Neural-network predictions for known or invented materials (not first-principles results).

intermetallic Mn₃Mg₂Pt in Cmmm; ML-r²SCAN; reflectance at a wavelength of 550 nm: 55 %
CaIrSi3 in I4mm; ML-r²SCAN; reflectance at a wavelength of 550 nm: 55 %
intermetallic AuSn₄Ni₃ in C2; ML-r²SCAN+rVV10; reflectance at a wavelength of 550 nm: 59 %
TiAgAu in P-6m2; ML-r²SCAN; reflectance at a wavelength of 550 nm: 61 %
zinc copper arsenide Zn₆Cu₅As in Immm; ML-r²SCAN; reflectance at a wavelength of 550 nm: 70 %
intermetallic Sc₄Ag₃ in I4/mmm; ML-r²SCAN; reflectance at a wavelength of 550 nm: 50 %
intermetallic ZrTiAl₂ in P4/mmm; ML-r²SCAN; reflectance at a wavelength of 550 nm: 48 %
BCaIr₂P in I4mm; ML-r²SCAN; reflectance at a wavelength of 550 nm: 42 %
calcium rhodium phosphide CaRh₄P₂ in R3m; ML-r²SCAN; reflectance at a wavelength of 550 nm: 56 %
intermetallic MgSr₂Pd₉ in P4/mmm; ML-r²SCAN; reflectance at a wavelength of 550 nm: 51 %
intermetallic Au₂RhZn₃Ga₄ in P4̄m2; ML-r²SCAN; reflectance at a wavelength of 550 nm: 66 %
intermetallic YRhSn₂ in Cmcm; ML-r²SCAN; reflectance at a wavelength of 550 nm: 48 %
Mg9GaSn2 in P4/mmm; ML-r²SCAN; reflectance at a wavelength of 550 nm: 76 %
Ho3Al3Sn3P2 in Immm; ML-r²SCAN; reflectance at a wavelength of 550 nm: 52 %
intermetallic Ti₃Ta₂Nb₃ in Immm; ML-r²SCAN; reflectance at a wavelength of 550 nm: 50 %
titanium chromium silicide Ti₂Cr₄Si₅ in Ibam; ML-r²SCAN; reflectance at a wavelength of 550 nm: 50 %